Nb3Re on amorphous ZrO2 was studied in ML-r²SCAN (remark: a learned potential made the glass; this method failed a lab check), where its effective work function equals 3.92 eV.
Within ML-r²SCAN, the amorphous Al2O3/crystalline Ta3MoC4 interface, with 4.5 interfacial O atoms per nm² (remark: a learned potential made the glass; this method failed a lab check) is found to have an effective work function of 4.32 eV.
PtTa on amorphous HfO2 was studied in ML-r²SCAN (remark: a learned potential made the glass; this method failed a lab check), where its effective work function equals 4.03 eV.
Within ML-r²SCAN, Ba3Lu on amorphous HfSiO4 (remark: a learned potential made the glass; this method failed a lab check) is found to have an effective work function of 3.61 eV.
the amorphous HfO2/largely disordered Zn3Nb interface was studied in ML-r²SCAN (remark: a learned potential made the glass; this method failed a lab check), where its effective work function equals 3.85 eV.
the amorphous SiO2/Pt interface was studied in ML-r²SCAN (remark: a learned potential made the glass; this method failed a lab check), where its effective work function equals 5.15 eV.
Within ML-r²SCAN, the amorphous Al2O3/crystalline Ta3ZrC4 interface, with 7 interfacial O atoms per nm² (remark: a learned potential made the glass; this method failed a lab check) is found to have an effective work function of 4.27 eV.
Within ML-r²SCAN, CrW on amorphous SiO2 (remark: a learned potential made the glass; this method failed a lab check) is found to have an effective work function of 4.13 eV.
the amorphous HfO2/CoTi interface, with 4.5 interfacial O atoms per nm² was studied in ML-r²SCAN (remark: a learned potential made the glass; this method failed a lab check), where its effective work function equals 3.87 eV.
Within ML-r²SCAN, the amorphous ZrO2/Mo3Au interface, with 7 interfacial O atoms per nm² (remark: a learned potential made the glass; this method failed a lab check) is found to have an effective work function of 4.73 eV.
Within ML-r²SCAN, the amorphous HfSiO4/Al3Ni interface (remark: a learned potential made the glass; this method failed a lab check) is found to have an effective work function of 3.93 eV.
the amorphous HfO2/RhZn interface was studied in ML-r²SCAN (remark: a learned potential made the glass; this method failed a lab check), where its effective work function equals 4.12 eV.
Within ML-r²SCAN, the amorphous SiO2/largely disordered Pt3Y interface (remark: a learned potential made the glass; this method failed a lab check) is found to have an effective work function of 4.17 eV.
Within ML-r²SCAN, the amorphous ZrO2/Cu interface (remark: a learned potential made the glass; this method failed a lab check) is found to have an effective work function of 4.08 eV.
Within ML-r²SCAN, the amorphous ZrO2/IrPt interface (remark: a learned potential made the glass; this method failed a lab check) is found to have an effective work function of 5.02 eV.
Within ML-r²SCAN, the amorphous Al2O3/largely disordered Au3Lu interface (remark: a learned potential made the glass; this method failed a lab check) is found to have an effective work function of 4.15 eV.